Rough figures, taken from calculations and perturbed at random

Q: What does approximate r2SCAN give for interstitial S atoms carrying total charge +2 in tetragonal SrTiO3?
A: The hopping barrier for long-range diffusion (in all three dimensions) is 1.48 eV.